* tetragonal Nb₃Ru₂Y in P4/mmm: ML-r2SCAN transverse speed of sound 2.69 km/s
* Ca4Nb6O18Cl in I23: ML-r2SCAN transverse speed of sound 3.22 km/s
* orthorhombic In₂AsNbO₈ in Cmmm: ML-r2SCAN+U transverse speed of sound 3.76 km/s
* trigonal W₃Fe₇Si₂ in P3m1: ML-r2SCAN transverse speed of sound 3.23 km/s
* orthorhombic Ag₄PdGa₃ in Pmm2: ML-r2SCAN transverse speed of sound 1.68 km/s
* LaMn2Pt3 in I4/m: ML-r2SCAN transverse speed of sound 1.92 km/s
* monoclinic Nb₃SI₇ in C2/m: ML-r2SCAN+rVV10 transverse speed of sound 1.66 km/s
* tetragonal VRh₄Al₂Ga in P4/mmm: ML-r2SCAN transverse speed of sound 3.15 km/s
* orthorhombic NbVB₃ in Cmcm: ML-r2SCAN transverse speed of sound 6.07 km/s
* orthorhombic Ti₂Os₃Si in Cmmm: ML-r2SCAN transverse speed of sound 3.32 km/s
* orthorhombic Sr₃SbAs in Pmmn: ML-r2SCAN+rVV10 transverse speed of sound 2.25 km/s
* Mg2Zr7O16 in R-3: ML-r2SCAN transverse speed of sound 4.10 km/s
* BaSrAlO4 in Cmcm: ML-r2SCAN+U transverse speed of sound 3.25 km/s
* tetragonal Ba₂Y₂Sn₂O in I4/mmm: ML-r2SCAN transverse speed of sound 2.32 km/s
* trigonal SrCa₅Zn₅CuSn in P3m1: ML-r2SCAN transverse speed of sound 2.26 km/s
* orthorhombic MnAlO₂(BO₃) in Cmc2₁: ML-r2SCAN+U transverse speed of sound 4.77 km/s